Machine-learning estimates for possibly hypothetical materials (not calculations)

With ML-r2SCAN+rVV10 with HSE06 band edges, we obtain for the Ti(101̄0)–single-layer GaS interface (remark: this method failed a lab check) a ΦBn of 1.75 eV.
With ML-r2SCAN+rVV10, we obtain for SnGeTeSe in P-1 an electron effective mass of 0.253 mₑ.
With ML-r2SCAN+rVV10, we obtain for Os(0001) on O-ended PtCoO2(0001) (delafossite structure) (remark: this method failed a lab check) an ideal work of separation of 3.46 J/m².
With ML-BEEF-vdW, on RPBE's structures, we obtain for the (100) surface of Mo₃Cu in #223 a N adsorption energy (BEEF-vdW) of -1.66 eV.
With ML-r2SCAN, we obtain for O dissolved in Ti at 850 K a free energy of solute segregation to grain boundaries of -0.07 eV.
With ML-r2SCAN+U, we obtain for MgSi₂PO₆ in #14 an electron effective mass of 1.92 mₑ.
With ML-r2SCAN with HSE06 band edges, we obtain for the Ni₂In₃–CdZnTe₂(001) interface (remark: this method failed a lab check) a ΦBn of 0.62 eV.
Calculations on Ti₄SnV₂O₁₅ in #15 with ML-r2SCAN+U yield a shear modulus of 78 GPa.